Output of a DFT surrogate for materials that may not exist (not first-principles results)

With ML-r²SCAN, we obtain for Se dissolved in Ti at 850 K a free energy of segregation to grain boundaries of -0.57 eV.